Estimated by a model fitted to DFT

{"compound": "Ti5Si4(001) on ScPd3(111)", "method": "ML-estimated r2SCAN+rVV10", "work of separation [J/m²]": 3.31}
{"compound": "Nb(110) on WO3(001) (monoclinic tungsten trioxide structure)", "method": "ML-estimated r2SCAN+rVV10", "remark": "this method failed a lab check: a work of adhesion's change between two substrates", "work of separation [J/m²]": 2.69}
{"compound": "TaB2(10-11) on Ti2N(110)", "method": "ML-estimated r2SCAN+rVV10", "work of separation [J/m²]": 3.72}
{"compound": "Hf3AlN(010) on ZrRh3(110)", "method": "ML-estimated r2SCAN+rVV10", "work of separation [J/m²]": 5.41}
{"compound": "AgLaOS(001) on KO(111)", "method": "ML-estimated r2SCAN+rVV10", "work of separation [J/m²]": 0.85}
{"compound": "Au(100) on RbCaF3(110)", "method": "ML-estimated r2SCAN+rVV10", "remark": "this method failed a lab check: work of separation", "work of separation [J/m²]": 0.54}
{"compound": "Ir(111) on a W-terminated tungsten carbide-type WC(0001) substrate", "method": "ML-estimated r2SCAN+rVV10", "remark": "this method has passed no lab check, and failed one on pairs that react", "work of separation [J/m²]": 6.11}
{"compound": "I4/mcm Zr2Ni(211) on Pm-3m ZrIr3(100)", "method": "ML-estimated r2SCAN+rVV10", "work of separation [J/m²]": 5.78}
{"compound": "RbHoS2(0001) on LaSeF(0001)", "method": "ML-estimated r2SCAN+rVV10", "work of separation [J/m²]": 1.02}
{"compound": "Pmmn Cu3Al(100) on P63/mmc MoSe2(0001)", "method": "ML-estimated r2SCAN+rVV10", "remark": "this method failed a lab check: work of separation", "work of separation [J/m²]": 0.57}
{"compound": "Ag(111) on a rhombohedral MoB2-type MoB2(10−14) substrate", "method": "ML-estimated r2SCAN+rVV10", "remark": "this method has passed no lab check, and failed one on pairs that react", "work of separation [J/m²]": 2.29}
{"compound": "CuTe(001) on Pd2B(110)", "method": "ML-estimated r2SCAN+rVV10", "work of separation [J/m²]": 1.03}
{"compound": "Rh(111) on hexagonal CdSe(11-20)", "method": "ML-estimated r2SCAN+rVV10", "remark": "this method failed a lab check: work of separation", "work of separation [J/m²]": 1.66}
{"compound": "Fm-3m Rb2O(100) on Fddd RuAl2(111)", "method": "ML-estimated r2SCAN+rVV10", "work of separation [J/m²]": 1.03}
{"compound": "F-43m AlP(100) on Cmc21 SrBi2Ta2O9(100)", "method": "ML-estimated r2SCAN+rVV10", "work of separation [J/m²]": 2.9}
{"compound": "CaTe(100) on monoclinic BiVO4(010)", "method": "ML-estimated r2SCAN+rVV10", "work of separation [J/m²]": 0.64}
{"compound": "Gd2BiO2(103) on Mo(110)", "method": "ML-estimated r2SCAN+rVV10", "work of separation [J/m²]": 2.36}
{"compound": "Pm-3m ScPt3(110) on Cmcm YGe(010)", "method": "ML-estimated r2SCAN+rVV10", "work of separation [J/m²]": 4.12}
{"compound": "NbSe2(0001) on bcc W(110)", "method": "ML-estimated r2SCAN+rVV10", "work of separation [J/m²]": 2.05}
{"compound": "Ta2N(0001) on ZnSiO3(100)", "method": "ML-estimated r2SCAN+rVV10", "remark": "this method failed a lab check: work of separation", "work of separation [J/m²]": 2.72}
{"compound": "Nb5B6(010) on AlSb(110)", "method": "ML-estimated r2SCAN+rVV10", "remark": "this method failed a lab check: work of separation", "work of separation [J/m²]": 2.95}
{"compound": "Os(0001) on ZnO(11−20) (wurtzite structure)", "method": "ML-estimated r2SCAN+rVV10", "remark": "this method failed a lab check: a work of adhesion's change between two substrates", "work of separation [J/m²]": 1.89}
{"compound": "Fm-3m CoSi2(110) on I-42d CuBS2(101)", "method": "ML-estimated r2SCAN+rVV10", "remark": "this method failed a lab check: work of separation", "work of separation [J/m²]": 1.86}
{"compound": "Au(100) on InP(110)", "method": "ML-estimated r2SCAN+rVV10", "remark": "this method failed a lab check: work of separation", "work of separation [J/m²]": 1.52}
{"compound": "Ir4Si5(001) on Sr3P4(010)", "method": "ML-estimated r2SCAN+rVV10", "remark": "this method failed a lab check: work of separation", "work of separation [J/m²]": 1.46}
{"compound": "CuPd(110) on a rhenium diboride-type ReB2(11−20) substrate", "method": "ML-estimated r2SCAN+rVV10", "remark": "this method has passed no lab check, and failed one on pairs that react", "work of separation [J/m²]": 4.3}
{"compound": "Rb2O(110) on SrZrN2(10-14)", "method": "ML-estimated r2SCAN+rVV10", "work of separation [J/m²]": 0.67}
{"compound": "WN(10-10) on Mg(10-11)", "method": "ML-estimated r2SCAN+rVV10", "work of separation [J/m²]": 1.76}
{"compound": "HfH2(101) on YH2(110)", "method": "ML-estimated r2SCAN+rVV10", "work of separation [J/m²]": 1.48}
{"compound": "Co2MnSi(111) on Sm2O2S(0001)", "method": "ML-estimated r2SCAN+rVV10", "remark": "this method failed a lab check: work of separation", "work of separation [J/m²]": 2.54}
{"compound": "CoGe(001) on MgTi2O5(023)", "method": "ML-estimated r2SCAN+rVV10", "remark": "this method failed a lab check: work of separation", "work of separation [J/m²]": 1.48}
{"compound": "Sb(01-15) on NbIr3(110)", "method": "ML-estimated r2SCAN+rVV10", "work of separation [J/m²]": 3.1}